Output of a DFT surrogate for possibly hypothetical materials.

hexagonal MgAg₂Ga (P6₃/mmc) was studied in ML-r2SCAN meta-GGA, where its ε2 at 1.5 eV excluding the intraband (Drude) term equals 17.